ML estimates for known or invented materials.

Task: estimate the ML-r²SCAN result for rhombohedral Na2Rb3KTa2O8 (R3).
Answer: electronic permittivity 2.55

Q: What does ML-r²SCANh give for monoclinic Fe3GeO5 (P2_1)?
A: The electronic permittivity is 4.43.

Q: What does ML-r²SCAN give for tetragonal Cs3PaS8 (I-42m)?
A: The electronic permittivity by r2SCAN is 4.15.

Q: What does ML-r²SCAN give for monoclinic Y3ReBi2O12 (C2/c)?
A: The electronic permittivity by r2SCAN is 5.65.

Task: estimate the ML-HSE06 result for triclinic CuFe2(AsO4)2 (P-1).
Answer: electronic permittivity 3.59

Task: estimate the ML-r²SCAN result for Ba2RaAs2O8 (Imm2).
Answer: electronic permittivity by r2SCAN 3.04

Q: What does ML-HSE06 give for rhombohedral sodium chromium disulfide (R-3m)?
A: The electronic permittivity is 6.20.

Q: What does ML-r²SCAN give for monoclinic SnGe3S4 (Pm)?
A: The electronic permittivity by r2SCAN is 11.4.

Q: What does ML-r²SCANh give for triclinic sodium pertechnetate (P-1)?
A: The electronic permittivity is 2.71.

Task: estimate the ML-r²SCAN result for orthorhombic Zn2AsN3 (Cmc2_1).
Answer: electronic permittivity by r2SCAN 5.69

Task: estimate the ML-r²SCAN result for trigonal YMg3AsP2 (P-3m1).
Answer: electronic permittivity 8.6

Q: What does ML-r²SCAN give for orthorhombic NaBiTiO4 (Pca2_1)?
A: The electronic permittivity by r2SCAN is 5.12.

Q: What does ML-r²SCAN give for Br2HgO2 (P43212)?
A: The electronic permittivity by r2SCAN is 4.57.

Task: estimate the ML-HSE06 result for tetragonal Ge9H16C9O6 (P-4).
Answer: electronic permittivity 3.10

Q: What does ML-HSE06, on the structure from r²SCAN give for KFe5Si2O12 (C2)?
A: The electronic permittivity is 3.66.

Q: What does ML-r²SCAN give for orthorhombic La4GdLu3Cl8O8 (I222)?
A: The electronic permittivity is 3.89.